Machine-learning estimates, not calculations

| Formula | System | Method | Binding energy for Fermi energy at the valence band edge (isolated defects minus complex) [eV] |
|---|---|---|---|
| AlN | Mn_Al-Sn_Al complex | estimated HSE06 | -1.05 |
| GaN | Ag_Ga-H_i complex | estimated HSE06 | 0.68 |